Neural-network predictions for real and hypothetical materials (not first-principles results)

Calculations on MoZr in contact with a-HfSiO₄ with ML-DFT-r2SCAN (remark: a learned potential made the glass) yield a rigid work of separation of 2.39 J/m^2.
With ML-DFT-r2SCAN, we obtain for crystalline VN in contact with a-HfSiO₄ (remark: a learned potential made the glass) a rigid work of separation of 1.06 J/m^2.
With ML-DFT-r2SCAN, we obtain for LaTa in contact with a-ZrO₂ (remark: a learned potential made the glass) a rigid work of separation of 3.37 J/m^2.
With ML-DFT-r2SCAN, we obtain for LaPt in contact with a-Al₂O₃ (remark: a learned potential made the glass) a rigid work of separation of 2.33 J/m^2.
With ML-DFT-r2SCAN, we obtain for In3Ru on amorphous SiO2 (remark: a learned potential made the glass) a rigid work of separation of 0.06 J/m^2.
Calculations on W3Pt on amorphous Al2O3 with ML-DFT-r2SCAN (remark: a learned potential made the glass) yield a rigid work of separation of 2.27 J/m^2.
With ML-DFT-r2SCAN, we obtain for crystalline Ta3MoN4 on amorphous HfO2 (remark: a learned potential made the glass) a rigid work of separation of 1.33 J/m^2.
With ML-DFT-r2SCAN, we obtain for Cd in contact with a-ZrO₂ (remark: a learned potential made the glass) a rigid work of separation of 0.42 J/m^2.
With ML-DFT-r2SCAN, we obtain for Ti₃Lu in contact with a-HfO₂ (remark: a learned potential made the glass) a rigid work of separation of 4.11 J/m^2.
Calculations on crystalline Ti₃Tl in contact with a-Al₂O₃, with 2 interfacial O atoms per nm² with ML-DFT-r2SCAN (remark: a learned potential made the glass) yield a rigid work of separation of 2.83 J/m^2.
Calculations on AgZr on amorphous HfO2 with ML-DFT-r2SCAN (remark: a learned potential made the glass) yield a rigid work of separation of 2.13 J/m^2.
Calculations on Cd3Pd on amorphous HfO2 with ML-DFT-r2SCAN (remark: a learned potential made the glass) yield a rigid work of separation of 0.66 J/m^2.
Calculations on AlTa in contact with a-ZrO₂ with ML-DFT-r2SCAN (remark: a learned potential made the glass) yield a rigid work of separation of 2.38 J/m^2.
Calculations on crystalline La3Mg on amorphous HfO2 with 7 O/nm² between them with ML-DFT-r2SCAN (remark: a learned potential made the glass) yield a rigid work of separation of 3.31 J/m^2.
Calculations on Bi₃Co in contact with a-SiO₂ with ML-DFT-r2SCAN (remark: a learned potential made the glass) yield a rigid work of separation of 0.04 J/m^2.
With ML-DFT-r2SCAN, we obtain for OsLu in contact with a-HfO₂ (remark: a learned potential made the glass) a rigid work of separation of 3.54 J/m^2.